Surrogate-model predictions for materials that may not exist (not first-principles results).

We ran ML-DFT-r2SCAN on Rb3Zn2F9 (P-3m1) and found that its plasma frequency is 1.10 eV.

When tetragonal BaCa₂Zn (P4mm) is calculated with ML-DFT-r2SCAN, the plasma frequency is 3.02 eV.

When hexagonal MnZnGa (P6₃mc) is calculated with ML-DFT-r2SCAN, the plasma frequency is 4.36 eV.

When orthorhombic BaAgAuZn₂ (Imm2) is calculated with ML-DFT-r2SCAN, the plasma frequency is 4.85 eV.

When hexagonal DyAg₃Si₂ (P6/mmm) is calculated with ML-DFT-r2SCAN, the plasma frequency is 4.38 eV.

When trigonal BaLaPd₂Zn₂ (P3̄m1) is calculated with ML-DFT-r2SCAN, the plasma frequency is 3.94 eV.

When rhombohedral YCo₁₂B₆ (R3̄m) is calculated with ML-DFT-r2SCAN, the plasma frequency is 2.78 eV.

When rhombohedral BaPdAgIn (R3m) is calculated with ML-DFT-r2SCAN, the plasma frequency is 5.03 eV.

When hexagonal NiZnGe (P6̄2m) is calculated with ML-DFT-r2SCAN, the plasma frequency is 5.14 eV.

We ran ML-DFT-r2SCAN on orthorhombic Cr₃B (Pnma) and found that its plasma frequency is 2.00 eV.

We ran ML-DFT-r2SCAN on monoclinic La₂Zr₄Ag₃ (C2/m) and found that its plasma frequency is 2.47 eV.

We ran ML-DFT-r2SCAN on rhombohedral PdNiAl₃ (R3m) and found that its plasma frequency is 6.10 eV.

When trigonal Ca₄Sc₂ZnPdPt₂ (P3̄m1) is calculated with ML-DFT-r2SCAN, the plasma frequency is 3.01 eV.

We ran ML-DFT-r2SCAN on orthorhombic V₁₃Al₃ (Amm2) and found that its plasma frequency is 2.20 eV.

We ran ML-DFT-r2SCAN on cubic MnHg (Pm3̄m) and found that its plasma frequency is 5.88 eV.

When trigonal LaYCo₂Ga₂ (P3̄m1) is calculated with ML-DFT-r2SCAN, the plasma frequency is 2.53 eV.